Surrogate-model predictions:

With ML-r²SCAN+rVV10, we obtain for Cs2LiAsBr6 in Fm-3m a m_h* of 1.51 m₀.
With ML-r²SCAN with HSE06 band edges, we obtain for the Ir/3C-SiC(110) interface (remark: this method failed a lab check) an E_c − E_F at the interface of 0.85 eV.
With ML-r²SCAN+U and HSE06, we obtain for CaNdMnGeO6 in P1 a high-frequency dielectric constant of 4.43.
Calculations on cubic LaB6(111)/InSe(0001) [P63/mmc] with ML-r²SCAN+rVV10 (remark: this method failed a lab check) yield an ideal work of separation (W_sep) of 0.34 J m⁻².
Calculations on zinc-blende ZnTe(110)/cubic TiN(100), coincidence cell 2 with ML-r²SCAN+rVV10 (remark: this method failed a lab check) yield an ideal work of separation (W_sep) of 0.53 J m⁻².
Calculations on Fr12K3NaP8O28 (100) in C2/m (from the bulk band edges) with ML-r2SCAN meta-GGA yield an ionization potential of 4.39 eV.
Calculations on tetragonal InGaAs2(001) [zincblende (100)]/cubic CdS(100) with ML-r²SCAN+rVV10 (remark: this method failed a lab check) yield an ideal work of separation (W_sep) of 1.63 J m⁻².
With ML-r2SCAN meta-GGA, we obtain for SrCu2SnTe4 (strontium copper tin telluride) in I-42m an ε_∞ (r2SCAN) of 11.4.